Task: estimate the ML model of the study of adsorption in HSE06 (starting from r2SCAN's structures) result for the (001) facet of Hf5Ti5Si6 [Amm2].
Answer: adsorption energy E_ads of O at the HSE06 level -3.09 eV

Task: estimate the ML-RPBE result for the (111) facet of Zr2B [C2/m].
Answer: adsorption energy of atomic hydrogen at the GGA-RPBE level -1.09 eV

Q: What does ML-RPBE give for the (010) surface of STi2Sb [Cmcm]?
A: The adsorption energy of atomic oxygen at the GGA-RPBE level is -0.54 eV.

Task: estimate the ML model of the study of adsorption in HSE06+D4 (starting from r2SCAN's structures) result for the (0001) facet of Hf2VCo3 [P6_3/mmc].
Answer: nitrogen adsorption energy E_ads at the HSE06-D4 level -2.45 eV